Estimated by a model fitted to DFT

Pt3Si(11-1) [C2/m] on a NbIr3(110) [Pm-3m] substrate | estimated r²SCAN+rVV10 | work of separation W_sep 4.4 J/m²
Pnma Cr3C2(101) on I-42d CuInSe2(110) | estimated r²SCAN+rVV10 (remark: this method failed a lab check: work of separation) | work of separation W_sep 2.3 J/m²
P63/mcm Y5Si3(0001) on P63mc CdSe(0001)B | estimated r²SCAN+rVV10 (remark: this method failed a lab check: work of separation) | work of separation W_sep 1.9 J/m²
CoSi(111) [P213] on an IrGe4(0001) [P3121] substrate | estimated r²SCAN+rVV10 | work of separation W_sep 3.8 J/m²
CoGa(110) [Pm-3m] on a CuAu3(111) [Pm-3m] substrate | estimated r²SCAN+rVV10 | work of separation W_sep 2.5 J/m²
DyH2(110) [Fm-3m] on a CuGaTe2(110) [I-42d] substrate | estimated r²SCAN+rVV10 (remark: this method failed a lab check: work of separation) | work of separation W_sep 1.1 J/m²
CaH2(001) [Pnma] on a Ge(111) [Fd-3m] substrate | estimated r²SCAN+rVV10 | work of separation W_sep 1.2 J/m²
ZrSi(010) [Cmcm] on a BaSnO3(100) [Pm-3m] substrate | estimated r²SCAN+rVV10 (remark: this method failed a lab check: work of separation) | work of separation W_sep 1.8 J/m²
Ta2Ni(110) [I4/mcm] on a Zr2InN(0001) [P63/mmc] substrate | estimated r²SCAN+rVV10 | work of separation W_sep 4.5 J/m²
Ru2Si(010) [Pnma] on a SrSb2O6(10-11) [P-31m] substrate | estimated r²SCAN+rVV10 (remark: this method failed a lab check: work of separation) | work of separation W_sep 1.8 J/m²
Rh(111) deposited on NbSi2(11−21) | estimated r²SCAN+rVV10 (remark: this method has passed no lab check, and failed one on pairs that react) | work of separation W_sep 5.2 J/m²
Ag(001) on Mo-ended SrMoO3(001) (cubic perovskite structure) | estimated r²SCAN+rVV10 (remark: this method has passed no lab check, and failed one on pairs that react) | work of separation W_sep 1.3 J/m²
Ag(100) [Fm-3m] on a TiIr3(111) [Pm-3m] substrate | estimated r²SCAN+rVV10 | work of separation W_sep 2.9 J/m²
Cmcm V2B3(010) on P21/m MoTe2(001) | estimated r²SCAN+rVV10 | work of separation W_sep 2 J/m²
TaGe2(10-10) [P6222] on a Tl2PtCl6(110) [Fm-3m] substrate | estimated r²SCAN+rVV10 (remark: this method failed a lab check: work of separation) | work of separation W_sep 1.8 J/m²
IrGe(001) [Pnma] on a SrMoO4(001) [I41/a] substrate | estimated r²SCAN+rVV10 (remark: this method failed a lab check: work of separation) | work of separation W_sep 0.6 J/m²
ScAl3(100) [Pm-3m] on an As2S3(010) [P21/c] substrate | estimated r²SCAN+rVV10 (remark: this method failed a lab check: work of separation) | work of separation W_sep 1.6 J/m²
Cu2O(111) [Pn-3m] on a CaSe(100) [Fm-3m] substrate | estimated r²SCAN+rVV10 | work of separation W_sep 1.1 J/m²
ZrTe(10-10) [P-6m2] on a Cd2GeAs4(001) [Pnma] substrate | estimated r²SCAN+rVV10 (remark: this method failed a lab check: work of separation) | work of separation W_sep 0.4 J/m²
Mn2Au(110) [I4/mmm] on a Co2FeAl(110) [Fm-3m] substrate | estimated r²SCAN+rVV10 | work of separation W_sep 3.3 J/m²
Ir3Ge7(110) [Im-3m] on a BaZrN2(001) [P4/nmm] substrate | estimated r²SCAN+rVV10 (remark: this method failed a lab check: work of separation) | work of separation W_sep 1.2 J/m²
Ir(111) [Fm-3m] on a Co(100) [Fm-3m] substrate | estimated r²SCAN+rVV10 | work of separation W_sep 4.9 J/m²
Mo2N(101) [I41/amd] on a Li(110) [Im-3m] substrate | estimated r²SCAN+rVV10 | work of separation W_sep 2.6 J/m²
CuAu3(110) [Pm-3m] on a GaAs(110) [F-43m] substrate | estimated r²SCAN+rVV10 (remark: this method failed a lab check: work of separation) | work of separation W_sep 1.7 J/m²